Machine-learning estimates (not simulated directly)

ML-DFT-r2SCAN predicts that the (10-14) K2Hg3Sn2 surface in R-3m, #166 has a work function Φ of 3.1 eV. ML-r2SCAN with HSE06's shift predicts that B0.6Al0.4O0.273N0.818 glass (remark: a learned potential made the glass; this method failed a lab check) has a predicted Tauc-plot optical bandgap of 4.5 eV. ML-DFT-HSE06 gives Ca3MgTe4 in P-43m, #215 a predicted E_gap of 3.4 eV. ML-DFT-HSE06 predicts that Te on Hg's site in CaHg3Te4 in P-43m (remark: further charges may be stable) has a (0/+) CTL above the VBM of 0.4 eV. ML-DFT-r2SCAN predicts that Sc2ZrPo3 in P3, #143 has a B0 of 60 GPa. ML-DFT-r2SCAN predicts that the MgCd–HfO2 interface, with 4.5 O/nm² at the interface (remark: a learned potential made the glass) has an unrelaxed W_sep of 3.6 J/m^2. ML-DFT-HSE06 gives KHfCuS4 in R-3m, #166 a predicted E_gap of 0.4 eV. ML-DFT-r2SCAN predicts that the (001) K3Mg2F7 surface in I4/mmm, #139 (from the bulk band edges) has an ionisation energy of 6.7 eV. ML-r2SCAN+U predicts that the (100) Na3CoO3 surface in P-1, #2 (from the bulk band edges) has an ionisation energy of 3.7 eV. ML-DFT-r2SCAN gives FeAu5Al in P4/mmm, #123 a modulus of rigidity (G) of 30 GPa. ML-r2SCAN+rVV10 with HSE06 band edges predicts that a Li vacancy in Li2Si7As6 in C2/m, #12 (remark: further charges may be stable) has a (-/0) CTL above the VBM of 0.1 eV. ML-r2SCAN on a learned potential's paths predicts that V_C migration in antiperovskite Y3SnC (path: the easiest) has an E_mig of 3.6 eV. ML-DFT-r2SCAN gives the (20-1) AgZnLaS3 surface in Cm, #8 a γ_surf of 0.5 J/m^2. ML-DFT-r2SCAN predicts that RhSn2 on SiGe(110) has an interfacial energy σ of 0.7 J/m^2. ML-DFT-r2SCAN gives the (100) CuS6Br2 surface in P-1, #2 a S adsorption energy (r2SCAN) of 0.8 eV. ML-r2SCAN+rVV10 gives cesium dimolybdate in C2/m, #12 a B0 of 24 GPa. ML-DFT-r2SCAN gives the (01-12) calcium nitride chloride surface in R-3m, #166 a γ_surf of 0.7 J/m^2. ML-r2SCAN+rVV10 gives Ba4P2BrF in P2/m, #10 a hole effective mass of 4 mₑ. ML-r2SCAN, quasi-harmonic to first order gives Re2Al3As in P4mm, #99 a r2SCAN-calculated average linear thermal expansivity at T = 300 K of 7 10⁻⁶/K. ML-DFT-r2SCAN predicts that the (11-1) Y4Ni2Zn3 surface in P2/m, #10 has a work function Φ of 3.3 eV. ML-DFT-HSE06 gives Zr replacing Y in YBO2Se in Cmc21, #36 (remark: further charges may be stable) a (-/0) CTL above the VBM of 3.0 eV. ML-DFT-HSE06 predicts that W3Se5O5 in P21, #4 has a predicted E_gap of 1.1 eV. ML-DFT-r2SCAN predicts that Mn7GaN2 in Fm-3m, #225 has a predicted E_gap of 0.0 eV. ML-r2SCAN+rVV10 predicts that the Au(001)/rutile-type GeO2(101) interface (remark: this method failed a lab check) has a work of interfacial separation per unit area of 0.9 J/m^2. ML-r2SCAN+rVV10 with HSE06 band edges predicts that a Mg vacancy in MgIn2SnAs4 in I-42m, #121 (in the growth that favours it most) (remark: further charges may be stable) has a formation energy with the Fermi level at midgap of 2.1 eV. ML-DFT-r2SCAN gives the (01-13) surface of CoTc6N4 in P-3m1 a work function Φ of 4.7 eV. ML-DFT-r2SCAN gives Cs2Li2PbO4 in Pnnm an effective mass of electrons of 0.6 mₑ. ML-DFT-r2SCAN gives Au6Sb2Si in C2/m, #12 a plasma frequency of 5.2 eV. ML-DFT-r2SCAN predicts that 88.4HfO2-5.3Nb2O5-6.3SiO2 glass (mol%) (remark: a learned potential made the glass) has a static relative permittivity of 18. ML-DFT-r2SCAN predicts that a neutral Au vacancy in SnAuGa in P-62m, #189 (Au-rich) has a defect formation enthalpy ΔHf of 0.7 eV. ML-r2SCAN+rVV10 gives the Nb(110)/C-terminated MoC(0001) interface (remark: this method failed a lab check) a work of interfacial separation per unit area of 6.6 J/m^2. ML-DFT-HSE06 predicts that Te0.57Al0.43O1.482N0.202 glass (remark: a learned potential made the glass) has a predicted energy gap including band tails of 3.4 eV.